Estimates, from a fitted model

The ML-estimated atomic volume of H₃P₅C₄Cl₃ at room temperature is 17.16 Å³.
Summary
SrFAu₀.₁Bi₀.₉S₂
ML-estimated band gap: 0.98 electronvolts
Here we consider Ru0.6Re0.4, which has an ML-estimated melting point of 2574 K.
Parameter used for La₂Al₃.₆V₀.₄O₉ — ML-estimated E_g: 4.2 electronvolts